Predictions of a model fitted to DFT for known or invented materials

We ran ML-r²SCAN+rVV10 on RbLiGa2Br8 [R-3] and found that its m_e* is 0.46 m_e.

We ran ML-r²SCAN+rVV10 on InBa2SbO [P21/m, monoclinic] and found that its estimated band gap is 0.50 eV.